Q: What does ML-HSE give for Ca5V3P2Ir3Ru2O30 (011) in I212121, no. 24 (from the bulk band edges)?
A: The ionization energy is 7.09 eV.

Task: estimate the ML-r2SCAN with HSE06 band edges result for H_i in CdZn2Se3 in Cc, no. 9 (at the defect's most favorable μ limit) (remark: further charges may be stable).
Answer: formation energy with the Fermi level at midgap 1.80 eV

Q: What does ML-r2SCAN+rVV10 give for Cs3La2NpBS10 in Cc, no. 9?
A: The hole mass is 4.9 mₑ.

Q: What does ML-r2SCAN+rVV10 give for the ZrN(100)–monolayer SnSe2 interface?
A: The unrelaxed work of adhesion is 2.42 J/m2.

Q: What does ML-r²SCAN give for TiNi6Al in P4/mmm?
A: The plasma energy ħω_p is 2.96 eV.

Task: estimate the ML-r2SCAN+rVV10 result for LiIn4AlTe8 in P-31m (at 300 K).
Answer: phonon thermal conductivity of the isotopically pure crystal 1.08 W/(m K)

Q: What does an ML model of a dielectric-dependent hybrid+SOC give for the PbTi0.25Ge0.75O3–PbGeO3 heterointerface grown on LSAT(001) (remark: this method failed a lab check)?
A: The conduction-band offset (second layer minus the first layer) is -1.92 eV.

Task: estimate the ML-r2SCAN+rVV10 result for LiSn4Ir5 in C2/m, no. 12.
Answer: shear modulus 70 GPa